Surrogate-model predictions for real and hypothetical materials (not simulated directly)

We ran ML-DFT-HSE06 on amorphous Si61Sc39 oxynitride with 28% N (remark: a learned potential made the glass) and found that its predicted band gap E_g including band-tail states is 4.3 eV.
We ran ML-DFT-HSE06 on amorphous As50Al44Y6 oxide (remark: a learned potential made the glass) and found that its predicted band gap E_g including band-tail states is 4.8 eV.
We ran ML-DFT-HSE06 on non-crystalline Ge₁₇Sb₁₅S₆₈ (remark: a learned potential made the glass) and found that its predicted band gap excluding tail states is 2.8 eV.
When non-crystalline 83SiO₂-13.5Al₂O₃-3.5Ta₂O₅ (mol%) is calculated with ML-DFT-r2SCAN (remark: a learned potential made the glass), the predicted band gap E_g including band-tail states is 4.3 eV.
When amorphous Al64Ta15Sb12Sc9 oxide is calculated with ML-DFT-r2SCAN (remark: a learned potential made the glass), the predicted band gap E_g including band-tail states is 3.7 eV.
We ran ML-DFT-r2SCAN on non-crystalline 68.1SiO₂-22TiO₂-9.9Sc₂O₃ (mol%) (remark: a learned potential made the glass) and found that its predicted band gap E_g including band-tail states is 3.3 eV.
When non-crystalline Ge₁₆As₂₀Se₆₄ is calculated with ML-r2SCAN+D3 (remark: a learned potential made the glass), the predicted band gap excluding tail states is 1.8 eV.
When non-crystalline Ge₂₄Y₇S₆₉ is calculated with ML-DFT-HSE06 (remark: a learned potential made the glass), the predicted band gap excluding tail states is 3.1 eV.
When non-crystalline As₃₃Ta₁₅Se₃₁Te₂₁ is calculated with ML-r2SCAN+D3 (remark: a learned potential made the glass), the predicted band gap excluding tail states is 1.4 eV.
We ran ML-DFT-r2SCAN on non-crystalline 43.4Al₂O₃-52.9SiO₂-3.7Y₂O₃ (mol%) (remark: a learned potential made the glass) and found that its predicted band gap E_g including band-tail states is 4.4 eV.
When non-crystalline 40.8Sc₂O₃-36.6SiO₂-22.5SrO (mol%) is calculated with ML-DFT-r2SCAN (remark: a learned potential made the glass), the predicted band gap E_g including band-tail states is 4.2 eV.
We ran ML-r2SCAN+D3 on amorphous As27S42Se31 (remark: a learned potential made the glass) and found that its predicted band gap excluding tail states is 1.9 eV.